At the ML-r²SCAN level, Sc2Ta3Nb3O12 in P-1 shows a mh* of 2.21 m_0.
According to ML-r2SCAN+rVV10, GaSiS3 in #162 has a mh* of 1.11 m_0.
At the ML-r2SCAN, without spin-orbit coupling, averaged at 300 K, over all directions level, cobalt manganese oxide (Co35MnO36) in #156 shows an avg. mh* of 12.6 m_0.
At the ML-r2SCAN+rVV10 level, C11H12Re3FO3 in P-1 shows a mh* of 19.7 m_0.
At the ML-r²SCAN level, HfMnCu4P4S8 in C2/m shows a mh* of 2.09 m_0.
According to ML-r²SCAN, Y6TeO12 in #148 has a mh* of 5.0 m_0.
According to ML-r2SCAN+rVV10, YCl2 (yttrium dichloride) in #160 has a mh* of 0.85 m_0.
At the ML-r2SCAN+rVV10 level, rubidium lanthanum bismuth selenide (Rb3LaBi2Se6) in #12 shows a mh* of 1.56 m_0.
At the ML-r2SCAN+rVV10 level, Rb2CdP2Se6 in #14 shows a mh* of 2.02 m_0.
According to ML-r2SCAN+rVV10, Li2ReCl6 in Fm-3m has a mh* of 2.32 m_0.
According to ML-r2SCAN+U, ordered Rb0.5Li3.5FeSiO6 in #81 has a mh* of 13.3 m_0.
At the ML-r2SCAN+rVV10 level, InRhI6 in C2 shows a mh* of 1.40 m_0.
At the ML-r2SCAN+rVV10 level, Hf(HPO3)2 in #164 shows a mh* of 2.02 m_0.
According to ML-r2SCAN+U, TiP2MoS6 in R3 has a mh* of 2.35 m_0.
At the ML-r2SCAN+rVV10 level, Ti4H14N16O2 in #2 shows a mh* of 7.7 m_0.
At the ML-r2SCAN+rVV10 level, beryllium cadmium zinc telluride (Be2Cd2ZnTe5) in #5 shows a mh* of 0.54 m_0.
According to ML-r2SCAN+rVV10, MgBiSe2Br in #12 has a mh* of 1.01 m_0.
According to ML-r2SCAN+U, YMnTeO6 in #163 has a mh* of 5.4 m_0.
At the ML-r2SCAN+U level, FePt2SbO8 in #3 shows a mh* of 3.02 m_0.
According to ML-r2SCAN+rVV10, Cu2B4N2H4SCl2 in P-1 has a mh* of 4.5 m_0.
According to ML-r2SCAN+U, MnV4Ga2PO16 in #57 has a mh* of 9.9 m_0.
According to ML-r2SCAN+U, Mn(OH)Cl in #62 has a mh* of 8.1 m_0.
At the ML-r²SCAN level, NaLaAl2Ge2N6 in #2 shows a mh* of 1.98 m_0.
At the ML-r2SCAN+rVV10 level, C4H14N2O6S2Zn in #15 shows a mh* of 8.4 m_0.
At the ML-r²SCAN level, SrTaSi4SbO14 in C2/c shows a mh* of 4.5 m_0.
At the ML-r²SCAN level, Ag3La(PO4)2 in C2/m shows a mh* of 4.2 m_0.
At the ML-HSE06 with spin-orbit coupling where it matters, averaged at 300 K, over all directions level, indium aluminum tin oxide (InAlSnO4) in #129 shows a ⟨mh*⟩ (HSE06) of 1.08 m_0.
At the ML-r2SCAN+U level, MgNiGa2Cr2O8 in #5 shows a mh* of 6.5 m_0.
According to ML-r2SCAN+rVV10, PbCO2 in #3 has a mh* of 1.33 m_0.
According to ML-r2SCAN+U, Mg2AlSbTe3S3 in P1 has a mh* of 1.17 m_0.
According to ML-r2SCAN+rVV10, C5H10F2P2 in #9 has a mh* of 7.0 m_0.
At the ML-r²SCAN level, K2NaIrF6 in Fm-3m shows a mh* of 11.3 m_0.